Estimated by a model fitted to DFT

β-silicon nitride (space group No. 176), migration of the gallium interstitial, q=-1 by surrogate hybrid DFT (HSE06) -> migration barrier 0.19 eV
rhombohedral lanthanum aluminate (space group No. 167), migration of the hafnium interstitial, q=+4 by ML-DFT (r2SCAN) -> migration barrier 2.99 eV
anatase titanium dioxide (space group No. 141), migration of the palladium interstitial, q=+4 by surrogate hybrid DFT (HSE06) -> migration barrier 1.58 eV
wurtzite aluminum nitride (space group No. 186), nitrogen-vacancy-assisted migration of nitrogen-site chlorine, q=+1 by ML-estimated hybrid DFT (HSE06) -> migration barrier 5.19 eV
ZrO2 (space group P21/c), Cr migration by the interstitial mechanism, monoclinic, charge +4 by ML-predicted DFT (r2SCAN) -> migration barrier 2.17 eV
zinc-blende aluminum arsenide (space group No. 216), migration of the silicon interstitial, q=+1 by surrogate DFT (r2SCAN) -> migration barrier 1 eV
fluorite-type calcium fluoride (space group No. 225), calcium-vacancy-assisted migration of calcium-site tantalum, q=-2 by ML-DFT (r2SCAN) -> migration barrier 2.43 eV
bixbyite yttrium oxide (space group No. 206), migration of the phosphorus interstitial, q=-1 by ML-DFT (r2SCAN) -> migration barrier 1.39 eV
diamond-cubic germanium (space group No. 227), germanium-vacancy-assisted migration of germanium-site tin, q=0 by estimated DFT (r2SCAN) -> migration barrier 1.07 eV
rhombohedral lithium tantalate (space group No. 161), migration of the germanium interstitial, q=-2 by ML-estimated DFT (r2SCAN) -> migration barrier 0.9 eV
wurtzite zinc oxide (space group No. 186), migration of the carbon interstitial, q=0 by ML-predicted DFT (r2SCAN) -> migration barrier 1.38 eV
diamond-cubic carbon (space group No. 227), migration of the oxygen interstitial, q=0 by estimated DFT (r2SCAN) -> migration barrier 4.05 eV